a-Mo39N31Ti30
functional: ML-r2SCAN
remark: a learned potential made the glass
density: 7.3 g/cc

LiAsTeO6 (20-21) surface (P321, No. 150), from the bulk band edges
functional: ML-r2SCAN
IP: 8.6 eV